# A fitted model's guesses for materials that may not exist (not calculations)

1. Ag2GaAlO4 in I-4, tetragonal: ML-r2SCAN shifted to the HSE06 gap onset of direct absorption at 10 per μm 4.00 eV